Estimated by a model fitted to DFT

ML-r2SCAN+rVV10 run on Ni3Se2 (10-11) with a VN (100) overlayer finished: separation work = 1.22 J/m^2